ML-r2SCAN+rVV10 with HSE06 band edges predicts that Im-3m Ta(110) on F-43m CuI(111)B, fit 3 (remark: this method failed a lab check) has a ΦBn of 1.72 eV.
ML-r2SCAN+rVV10 with HSE06 band edges predicts that a film of NiSb(0001) on ZnGa2Se4(100), fit 2 (remark: this method failed a lab check) has a ΦBn of 1.35 eV.
ML-r2SCAN+rVV10 with HSE06 band edges gives a film of ScAl3(110) on BeO(10-10) (remark: this method failed a lab check) a ΦBn of 4.38 eV.
ML-r2SCAN+rVV10 with HSE06 band edges predicts that a film of Ta2B(101) on t-ZrO2(001) (remark: this method failed a lab check) has a ΦBn of 1.23 eV.
ML-r2SCAN+rVV10 with HSE06 band edges gives a film of Al(100) on Ba2PdF6(100) (remark: this method failed a lab check) a ΦBn of 1.04 eV.
ML-r2SCAN+rVV10 with HSE06 band edges gives a film of Pt2B(0001) on Y3GaO6(110) (remark: this method failed a lab check) a ΦBn of 2.56 eV.
ML-r2SCAN+rVV10 with HSE06 band edges predicts that P63/mmc Ru(0001) on I-42d CuGaSe2(110) (remark: this method failed a lab check) has a ΦBn of 0.14 eV.
ML-r2SCAN+rVV10 with HSE06 band edges predicts that a film of WN(10-10) on AgGaSe2(101) (remark: this method failed a lab check) has a ΦBn of 0.59 eV.
ML-r2SCAN+rVV10 with HSE06 band edges gives a film of CoPt(101) on ZnSe(100) (remark: this method failed a lab check) a ΦBn of 1.51 eV.
ML-r2SCAN+rVV10 with HSE06 band edges predicts that a film of Al(111) on Mg3P2(110), fit 2 (remark: this method failed a lab check) has a ΦBn of 0.34 eV.
ML-r2SCAN+rVV10 with HSE06 band edges gives a film of PtSi(011) on CdF2(110) (remark: this method failed a lab check) a ΦBn of 0.28 eV.
ML-r2SCAN+rVV10 with HSE06 band edges gives a film of NiB(110) on MgO(100) (remark: this method failed a lab check) a ΦBn of 3.35 eV.
ML-r2SCAN+rVV10 with HSE06 band edges gives a film of Al(111) on MgTiO3(0001) (remark: this method failed a lab check) a ΦBn of 0.94 eV.
ML-r2SCAN+rVV10 with HSE06 band edges predicts that a film of PtSe2(0001) on ZnSiN2(100) (remark: this method failed a lab check) has a ΦBn of 2.95 eV.
ML-r2SCAN+rVV10 with HSE06 band edges gives a film of NbAs(001) on AgAlS2(101) (remark: this method failed a lab check) a ΦBn of 1.22 eV.
ML-r2SCAN+rVV10 with HSE06 band edges predicts that a film of Cu3Sn(021) on SrCaSi(100) (remark: this method failed a lab check) has a ΦBn of 0.46 eV.